MgTe (F-43m), Li on Mg's site / ML-DD-RSH-CAM (remark: further charges may be stable) / transition level above valence band (+1/0) 0.46 eV